Estimates, from a fitted model

Columns: ML-estimated shear modulus [GPa]; ML-estimated melting temperature T_m [kelvins]; ML-estimated Debye temperature θ_D [K]; ML-estimated volume per atom [Å³]; ML-estimated linear thermal expansivity [ppm/K]
TaAlB, 140, 2386, 509, 12.27, 8.0
LiDyMo2O8 [P-1], 33, 1372, 352, 13.17, 10.6
Mg1.92Eu0.08Si0.49Sn0.5Bi0.01, 38, 1187, 390, 23.6, 14.4
Al0.15V0.85, 60, 1700, 450, 14.00, 9.1
Tm2Ti2S7, 38, 1516, 312, 20.0, 13.5
AlH2, 16, 531, 441, 11.37, 18.1
AgIO2, 13, 738, 159, 17.65, 21.1
Mg2O [Pn-3m, no. 224], 48, 1679, 611, 13.08, 17.7
gadolinium diboride, 130, 2340, 559, 12.44, 7.9
SrGa0.81Al0.19Ge, 35, 1246, 272, 24.9, 16.4
scandium orthoarsenate, 75, 1714, 584, 11.30, 6.1
BaNaF3, 31, 1278, 352, 15.58, 27.8
Zn2SiS4, 28, 1435, 340, 20.4, 8.6
TlAg3F6, 10, 734, 161, 15.24, 21.7
NaBS1.84Cr0.16O8, 18, 742, 370, 12.47, 21.2
CeWO4 [P2_1/c, no. 14], 56, 1923, 373, 13.39, 9.4